* Ca₂GeCuO₅(100) (space group Pnma, #62), from the bulk band edges: ML-DFT-HSE06 ionization energy 6.88 eV
* YGaO₃(112̄1) (space group P6₃/mmc, #194), from the bulk band edges: ML-DFT-HSE06 ionization energy 7.54 eV